At the ML-r²SCAN level, monoclinic CrTi4Se8 [C2/m, monoclinic] shows an elastic constant (C11) of 102 GPa.